crystal	space group	case	method	remark	result
Sr(OH)Cl	P63mc	(11-20) surface, from the bulk band edges	ML-r2SCAN meta-GGA	-	ionisation energy 6.45 eV
AuMg/a-Al2O3 interface	-	-	ML-r2SCAN meta-GGA	a learned potential made the glass	unrelaxed W_sep 1.65 J/m2
tin tungstate	#13	(0 1 0) slab	ML-r2SCAN+rVV10	-	surface energy per unit area 0.30 J/m2
Sr4TaAl18Ir6W8	#25	-	ML-r2SCAN meta-GGA	-	formation energy -0.43 eV per atom